Machine-learning estimates (not calculations):

an ML model of the study of adsorption in HSE06 (starting from r2SCAN's structures) predicts that a (100)-oriented surface of Ba6ScFe3Sb2O17 in C2/m, no. 12 has an adsorption energy E_ads of NH3 calculated with the HSE06 hybrid functional of -1.0 eV. ML-RPBE gives a (111)-oriented surface of PtUSi in F-43m, no. 216 a S adsorption energy (RPBE) of -2.0 eV. ML-r2SCAN predicts that a (110)-oriented surface of Ba2Pt4Sn5 in Cmcm, no. 63 has a meta-GGA (r2SCAN) adsorption energy for *O of -0.3 eV. ML-RPBE predicts that the (010) surface of Al6V6Cr3Ni15Mo10 in Cmmm has a H adsorption energy (RPBE) of -0.5 eV. ML-r2SCAN predicts that a (001)-oriented surface of CaLa2Sc in P4/mmm, no. 123 has an adsorption energy of OH calculated with the r²SCAN functional of -2.4 eV. ML-RPBE gives a (100)-oriented surface of SrScIr4 in F-43m, no. 216 an O adsorption energy (RPBE) of -0.8 eV. an ML model of the study of adsorption in HSE06+D4 (starting from r2SCAN's structures) predicts that a (101)-oriented surface of Ta6Co2Mo3W3 in C2/m, no. 12 has a HSE06-D4 E_ad of H of -1.2 eV. ML-RPBE predicts that a (001)-oriented surface of Ca3Ga3Rb2 in Cmcm, no. 63 has a H adsorption energy (RPBE) of -0.4 eV. ML-RPBE gives a (017)-oriented surface of ScU3Tc4C2N6 in Amm2, no. 38 a H adsorption energy (RPBE) of -0.6 eV. an ML model of the study of adsorption in HSE06 (starting from r2SCAN's structures) gives a (100)-oriented surface of AgMgVO4 in I-4, no. 82 an adsorption energy E_ads of OH calculated with the HSE06 hybrid functional of 1.5 eV. ML-r2SCAN predicts that a (100)-oriented surface of Hf8OBr7 in Fm-3m, no. 225 has an adsorption energy of CO calculated with the r²SCAN functional of -1.7 eV. ML-r2SCAN gives a (112)-oriented surface of Nb3C3Sb in Pmmm, no. 47 a meta-GGA (r2SCAN) adsorption energy for *S of -1.8 eV. ML-r2SCAN predicts that the (0001) surface of MnNb3Cu2Ni6 in R-3m has a meta-GGA (r2SCAN) adsorption energy for *H of -0.8 eV. an ML model of the study of adsorption in HSE06+D4 (starting from r2SCAN's structures) predicts that a (001)-oriented surface of CaTa7O9 in P4/mmm, no. 123 has a HSE06-D4 E_ad of F of -2.2 eV. ML-RPBE predicts that the (011) surface of TiIn18Ge30Pd4Rh12 in Amm2 has a N adsorption energy (RPBE) of 0.5 eV. ML-RPBE gives a (0001)-oriented surface of Rh3ZnAl2 in P-3m1, no. 164 an O adsorption energy (RPBE) of 0.4 eV.